Estimated by a model fitted to DFT

Formula  Method  W_sep [J/m²]
cubic V3Si(100) grown on cubic ZrN(100)  ML-estimated r²SCAN+rVV10  3.5